crystal; symmetry; case; functional; remark; result
Pb7SnTe8 (100); Fm-3m; -; ML-DFT-r2SCAN; -; surface energy 0.2 J/m2
GaAsP (P content 50%)/ZnCdS (Zn content 37.5%) heterojunction, (001) orientation, at the in-plane lattice constant of AlP0.8125Sb0.1875; -; -; ML-HSE06 with spin–orbit coupling; this method failed a lab check; hole barrier from the first layer into the second 1.2 eV
Sn4O2F12 (100); P21/c; -; ML-r2SCAN+rVV10; -; ionization potential 9.9 eV
trigonal platinum dibismuthide (11-21); P31m; -; ML-DFT-r2SCAN; -; adsorption energy of OH by r2SCAN 0.2 eV
In0.3125Ga0.6875As0.75Sb0.25/InGaP (In content 75%) heterojunction, (001) orientation, at the in-plane lattice constant of InSb; -; -; ML-HSE06 with spin–orbit coupling; this method failed a lab check; hole barrier from the first layer into the second 0.4 eV
Ta2Si on InGaAs2(001); -; -; ML-r2SCAN with HSE06 band edges; this method failed a lab check; electron barrier -0.1 eV
amorphous Ge13Se46Nb41; -; -; ML-r2SCAN+rVV10; a learned potential made the glass; formation energy -0.6 eV/atom
amorphous Se70Ge13Sb10As7; -; -; an ML model of a learned potential; -; density 4.3 g/cm³
Sn (tin); C2/m; dilute Fe solute; ML-r2SCAN+rVV10; -; heat of solution from its element 1.7 eV
In0.1875Ga0.8125N/Cd0.25Zn0.75O on Mg0.1875Zn0.8125O(10−10); -; -; ML-HSE06 with spin–orbit coupling; this method failed a lab check; hole barrier from the first layer into the second 0.0 eV
SrSnO3/K0.5Na0.5NbO3 on BaTi0.5Ge0.5O3(001); -; -; an ML model of a dielectric-dependent hybrid with spin–orbit coupling; this method failed a lab check; electron barrier from the first layer into the second -0.9 eV
La12AgAl3; P4/mmm; -; ML-r2SCAN, quasi-harmonic to first order; -; mean linear thermal expansion at 300 K by r2SCAN 13 10⁻⁶/K
a-Al2O3 with a largely disordered NbSc overlayer, with 2 interfacial O atoms per nm²; -; -; ML-DFT-r2SCAN; a learned potential made the glass; unrelaxed work of separation 4.1 J/m²
ZnWO4(010)–Sn(100) interface; -; -; ML-r2SCAN+rVV10 with HSE06 band edges; -; electron barrier 0.6 eV
Au4Al3; R-3m; (01-12) surface; ML-DFT-PBEsol; -; work function 4.7 eV
Ca3Cd2As4; C2/m; -; ML-r2SCAN+rVV10; -; formation energy -0.9 eV/atom
YTi3Ag3PdPbO11 (100); Cmce; -; ML-r2SCAN+U; -; ionization potential 5.0 eV
Rb3SnBr6 (01-12); R-3; -; ML-DFT-r2SCAN; -; ionization potential 4.9 eV
Ba3PtZrS6; C2/c; at 300 K; ML-r2SCAN+rVV10; -; isotopically pure lattice thermal conductivity 1.5 W/(m K)
KCl(001)–Y(0001) interface; -; -; ML-r2SCAN+rVV10 with HSE06 band edges; -; electron barrier 1.2 eV
amorphous Se76Ga24; -; -; an ML model of a learned potential; -; density 4.4 g/cm³
monoclinic strontium metaniobate; -; Mg dopant on a Nb site, in the growth that favours it most; ML-r2SCAN with HSE06 band edges; further charges may be stable; formation energy with Fermi level in mid gap 1.7 eV
LaY2Cu20O; F-43m; -; ML-DFT-r2SCAN; -; plasma frequency 3.3 eV
amorphous Si0.84Al0.16OxNy (N/(N+O) = 0.64); -; -; ML-DFT-r2SCAN; a learned potential made the glass; static dielectric constant 8
MnFeGa; P-3m1; -; ML-DFT-r2SCAN; without LO-TO splitting; highest zone-center phonon 259 cm-1
a-Al2O3 with a Sr3Fe overlayer; -; -; ML-DFT-r2SCAN; a learned potential made the glass; unrelaxed work of separation 2.4 J/m²
InAs/InAlAs (In content 37.5%) heterojunction, (001) orientation, at the in-plane lattice constant of InP; -; -; ML-HSE06 with spin–orbit coupling; this method failed a lab check; hole barrier from the first layer into the second 0.4 eV
Zn2Bi2O5; P-1; H in an interstitial position; an ML model of the study of a defect (r2SCAN, against HSE06's band edges); further charges may be stable; defect's formation energy in mid-gap, under the growth that favours it 0.2 eV
Ba4PtTi2O10; Cmce; F on O's site, in the growth that favours it most; ML-r2SCAN with HSE06 band edges; further charges may be stable; formation energy with Fermi level in mid gap 1.0 eV
Na4TaNbF14; P1; Nb vacancy; ML-DD-RSH-CAM; further charges may be stable; transition level above valence band (+1/0) 3.4 eV
GdSc2AlSiO8; Ima2; at 300 K; ML-DFT-r2SCAN; -; isotopically pure lattice thermal conductivity 3.2 W/(m K)
Rb3ReO5; P2/c; -; ML-r2SCAN0; -; static dielectric constant 8